Neural-network predictions for known or invented materials (not simulated directly).

ML-r2SCAN and r2SCAN+rVV10 run on As₂Se₇Sr₁₀ [C2/m] finished: total (electronic + ionic) dielectric constant = 12
ML-r2SCAN and r2SCAN+rVV10 run on O₂Rb₂ [Immm] finished: electronic dielectric constant = 2.6
ML-DFT-HSE06 run on CIrSr₂ [I4̄2d] finished: estimated energy band gap = 0.0 eV
ML-DFT-r2SCAN run on KMo₂O₈Y [Pbcn], 300 K finished: lattice thermal conductivity without isotope scattering = 1.2 W/m-K
ML-DFT-r2SCAN run on ordered MgTe₀.₅S₀.₅(112̄0) [R3m] finished: ionization potential (IP) = 5.8 eV
ML-r2SCAN+rVV10 run on CaMo₄Sb₈ [C2/m] finished: enthalpy of formation = -0.2 eV atom⁻¹
ML-r2SCAN+rVV10 with HSE06 band edges run on Tl(101̄0)/1L-Bi₂Se₃ contact (remark: this method failed a lab check) finished: ΦBn = -0.9 eV
ML-r2SCAN+rVV10 run on Pb₄RhRuSn₃ [P2₁/m] finished: estimated energy band gap = 0.0 eV
ML-DFT-r2SCAN run on CuFe₁₀HgNbTi₁₅ [Amm2] finished: bare plasma frequency ωpl = 2.6 eV
ML-DFT-r2SCAN run on LaNaNb₂O₇(101) [I4̄m2] finished: surface energy σ = 0.9 J m-2
ML-r2SCAN+rVV10 with HSE06 band edges run on Al(111) on Na2O(110) (antifluorite structure) finished: ΦBn = 0.0 eV
ML-DFT-r2SCAN run on Sn [I41/amd], dilute Se solute finished: ΔH_sol (elemental solute reference) = -0.2 eV
an ML model of a dielectric-dependent hybrid + SOC run on β-Al0.25In0.5Ga1.25O3/β-Al1.5Ga0.5O3 on β-Ga2O3(−201) (remark: this method failed a lab check) finished: CBO (second layer relative to the first layer) = 1.3 eV
ML-DFT-r2SCAN run on Pd9Te4 [P21/c] finished: G-modulus = 26 GPa
ML-DFT-r2SCAN run on CeLiSi₂ [Pnma] finished: enthalpy of formation = -0.6 eV atom⁻¹
ML-DFT-r2SCAN run on V [Pm-3n], dilute Te solute finished: ΔH_sol (elemental solute reference) = -0.6 eV